{"compound": "monoclinic Ba2F15PrW3", "space_group": "P2_1/m", "system": "(100) slab, from the bulk band edges", "method": "ML-HSE06 hybrid DFT", "remark": "4f levels left out", "valence band maximum below the vacuum level [eV]": 4.9}
{"compound": "orthorhombic GeS", "space_group": "Pnma", "system": "Ge_S–S_Ge double antisite, charge: 0", "method": "ML-r²SCAN+rVV10", "site-exchange energy for two neighboring atoms [eV]": 2.8}